Estimates for ideal, clean interfaces

{"compound": "Au(111) on TaN-ended Ta2N(−12−11) (ε-Fe2N structure)", "method": "ML-predicted r2SCAN+rVV10", "remark": "this method has passed no lab check, and failed one on pairs that react", "work of separation [J/m²]": 3.11}